Machine-learning estimates, not calculations

o-hafnium oxide (space group Pca21, #29), Al(Hf)-Se(O) associate | ML-estimated DFT-HSE06 | E_bind for (Al(Hf)–Se(O))^{1+} formed from Al(Hf)^{1-} + Se(O)^{2+} (positive means attraction): 1.93 eV